# Approximate values from a learned model for real and hypothetical materials (not first-principles results)

ML-DFT (r2SCAN) run on AgNi3InCaAs4 in P-4m2, #115 finished: absorption of a small sphere in water (400 to 700 nm) = 17 μm²/μm³
ML-r²SCAN shifted to the HSE06 gap run on MnLaLi2N4 in Pmn21, #31 finished: refractive index at 589 nm (along c) = 3.2